Machine-learning estimates, not calculations

Within ML-predicted r²SCAN+rVV10, cubic GaN(110)/Bi4Te3(10-14) is found to have a work of separation of 1.1 J/m2.